Surrogate-model predictions

| Crystal | Theory | Remark | Result |
|---|---|---|---|
| hexagonal MoC(10-10) covered by trigonal Ta₂C(10-10) | surrogate r2SCAN+rVV10 | - | work of separation per unit area 6.17 J m⁻² |
| rhombohedral Bi(0001) covered by pyrite-type PdSb₂(111) | surrogate r2SCAN+rVV10 | - | work of separation per unit area 1.18 J m⁻² |
| cubic AlSb(111)B covered by hexagonal BaAgSb(0001) | surrogate r2SCAN+rVV10 | - | work of separation per unit area 0.91 J m⁻² |
| tetragonal Hf₃Ge₂(111) covered by α-W(111) | surrogate r2SCAN+rVV10 | - | work of separation per unit area 4.34 J m⁻² |
| orthorhombic SiSe₂(010) covered by tetragonal AgAlSe₂(101) | surrogate r2SCAN+rVV10 | - | work of separation per unit area 0.33 J m⁻² |
| Pnnm Ti2Se(100) on Fm-3m Pt(100) | surrogate r2SCAN+rVV10 | - | work of separation per unit area 4.91 J m⁻² |
| Fm-3m Cu(100) on Pnma LaBO3(101) | surrogate r2SCAN+rVV10 | this method failed a lab check: work of separation | work of separation per unit area 0.89 J m⁻² |
| P-3m1 SrMg2Bi2(0001) on P42/mnm SnO2(101) | surrogate r2SCAN+rVV10 | - | work of separation per unit area 1.58 J m⁻² |
| P63/mmc Co(0001) on R-3m RbLuS2(10-11) | surrogate r2SCAN+rVV10 | this method failed a lab check: work of separation | work of separation per unit area 0.95 J m⁻² |
| cubic SiC₂N₄(100) covered by TaN(10-10) (P-6m2) | surrogate r2SCAN+rVV10 | this method failed a lab check: work of separation | work of separation per unit area 1.42 J m⁻² |
| grossite CaAl₄O₇(110) covered by hexagonal Mo₂GaC(0001) | surrogate r2SCAN+rVV10 | this method failed a lab check: work of separation | work of separation per unit area 2.17 J m⁻² |
| Pt(001) deposited on W₂B(101) | surrogate r2SCAN+rVV10 | this method has passed no lab check, and failed one on pairs that react | interface separation energy 5.69 J m⁻² |
| rhombohedral RbHoSe₂(10-14) covered by cubic LiZn(110) | surrogate r2SCAN+rVV10 | this method failed a lab check: work of separation | work of separation per unit area 0.81 J m⁻² |
| cubic CoGa(110) covered by cubic ZrIr₃(100) | surrogate r2SCAN+rVV10 | - | work of separation per unit area 4.44 J m⁻² |
| pyrochlore La₂Sn₂O₇(100) covered by tetragonal TlAlF₄(001) | surrogate r2SCAN+rVV10 | - | work of separation per unit area 1.34 J m⁻² |
| I-42d CuAlSe2(103) on Cmcm BaPdS2(010) | surrogate r2SCAN+rVV10 | - | work of separation per unit area 0.64 J m⁻² |
| Pm-3m NdZn(100) on I4/m Nb4N5(100) | surrogate r2SCAN+rVV10 | - | work of separation per unit area 2.88 J m⁻² |
| rhombohedral ZrCl₂(0001) covered by fluorite-type HgF₂(111) | surrogate r2SCAN+rVV10 | - | work of separation per unit area 0.46 J m⁻² |
| tetragonal BaTe₂(112) covered by cubic GaAs(110) | surrogate r2SCAN+rVV10 | - | work of separation per unit area 0.62 J m⁻² |
| cubic ZnS(100) covered by cubic GeTe(100) | surrogate r2SCAN+rVV10 | - | work of separation per unit area 0.46 J m⁻² |
| I4/mcm Ta2B(211) on Pm-3m LaPd3(100) | surrogate r2SCAN+rVV10 | - | work of separation per unit area 4.21 J m⁻² |
| fcc Pd(110) covered by cubic Ca(100) | surrogate r2SCAN+rVV10 | - | work of separation per unit area 3.79 J m⁻² |
| TiO₂(110) (P4₂/mnm) covered by tetragonal CdSiAs₂(101) | surrogate r2SCAN+rVV10 | - | work of separation per unit area 0.39 J m⁻² |
| PbFCl-type LaSF(001) covered by C-type Tm₂O₃(110) | surrogate r2SCAN+rVV10 | - | work of separation per unit area 0.82 J m⁻² |